Estimated by a model fitted to DFT

1. quartz (SiO2) (P3_221), substitutional Mg impurity at the Si site paired with an O antisite on the Si site: estimated HSE06 binding energy (Mg_Si× + O_Si× ⇌ (Mg_Si-O_Si)×, isolated defects minus complex) 3.02 eV
2. tetragonal rutile SnO2, Sn antisite on the O site paired with an interstitial Co atom: surrogate HSE06 (remark: shallow levels aren't counted) trap level E_t − E_v (+8/+6) 0.44 eV